Estimates only: a machine-learned model predicted what each named method would give, and no value below is a calculation or measurement. Some random noise has been added.

For reference, the ML-estimated hybrid DFT (HSE06) binding energy of the complex (energy cost of separating the pair) for neutral pair from neutral constituents for the aluminum-calcium pair (AlCu–CaCu) in cuprite (Cu2O) is 1.1 eV.
The ML-estimated hybrid DFT (HSE06) number for the pair binding energy for neutral defects (> 0 is attractive) of tungsten in an interstitial position complexed with tantalum replacing silicon (W(i)–Ta(Si)) in zinc-blende SiC is about 1.0 eV.
According to ML-estimated hybrid DFT (HSE06), the E_b (positive = bound) for neutral pair from neutral constituents for the (C_Al–Mo_Al) defect complex in zinc-blende aluminum arsenide equals about 0.40 eV.
If you need the binding energy (positive if they attract) (between neutral defects) for B on Al's site next to Hf on Al's site in zinc-blende AlAs (F-43m), ML-estimated hybrid DFT (HSE06) gives about 0.5 eV.
The ML-estimated hybrid DFT (HSE06) value of the E_bind (energy released on pairing) for neutral pair from neutral constituents for a Sc(W)-V(S) pair in tungstenite (tungsten(IV) sulfide) (P63/mmc, no. 194) is about 0.5 eV.
Turning to C incorporated on the W sublattice paired with Si incorporated on the S sublattice in tungstenite (S₂W) (P6₃/mmc), the ML-estimated hybrid DFT (HSE06) complex binding energy (neutral defects, positive if bound) amounts to 2.7 eV.
When the first-neighbour pair formed by an added Ru atom on top of the layer and an adsorbed Nb atom in 1L MoSe2 (remark: all defects neutral) is treated with ML-estimated hybrid DFT (HSE06), the defect-pair binding energy is 2.9 eV.
In the case of La on Cu's site next to Sb on O's site in Cu2O (Pn-3m), the Eb for neutral defects (energy released on pairing) from ML-estimated hybrid DFT (HSE06) is 0.6 eV.
ML-estimated hybrid DFT (HSE06) binding energy of the complex (neutral defects, > 0 is attractive) for the Bi–Be complex (Bi_O–Be_Al) in rhombohedral perovskite AlLaO₃: 3.01 eV.
